Q: What does ML-r2SCAN give for orthorhombic Ta$_{3}$Ag$_{3}$Te$_{2}$Se$_{2}$S$_{6}$ in Imm2 (absolute temperature 300 K)?
A: The monoisotopic lattice thermal conductivity is 1.99 W m-1 K-1.

Task: estimate the ML-r2SCAN result for cubic silicon nitride (Si$_{3}$N$_{4}$) in I$\bar{4}$3d (temperature: 300).
Answer: average lattice thermal conductivity κ$_{L}$ at 300 K without isotope scattering (Boltzmann transport equation, r2SCAN) 196 W m-1 K-1

Task: estimate the ML-r2SCAN result for triclinic C$_{16}$H$_{17}$ClO$_{4}$ in P$\bar{1}$ (absolute temperature 300 K).
Answer: monoisotopic lattice thermal conductivity 1.36 W m-1 K-1

Q: What does ML-r2SCAN give for Nd3HoPo2O4 in Immm (at 300 K)?
A: The monoisotopic lattice thermal conductivity is 3.7 W m-1 K-1.

Q: What does ML-r2SCAN give for tetragonal MgGa$_{2}$GeN$_{4}$ in I$\bar{4}$2m (temperature: 300)?
A: The average lattice thermal conductivity κ$_{L}$ at 300 K without isotope scattering (Boltzmann transport equation, r2SCAN) is 103 W m-1 K-1.

Q: What does ML-r2SCAN give for tetragonal GdBi$_{2}$O$_{4}$I in P4/mmm (absolute temperature 300 K)?
A: The monoisotopic lattice thermal conductivity is 5.7 W m-1 K-1.

Q: What does ML-r2SCAN give for NaCa4B3N6 in Im-3m (at 300 K)?
A: The monoisotopic lattice thermal conductivity is 4.8 W m-1 K-1.

Task: estimate the ML-r2SCAN result for orthorhombic MgIn$_{2}$ON$_{2}$ in Cmc2$_{1}$ (temperature: 300).
Answer: average lattice thermal conductivity κ$_{L}$ at 300 K without isotope scattering (Boltzmann transport equation, r2SCAN) 27.7 W m-1 K-1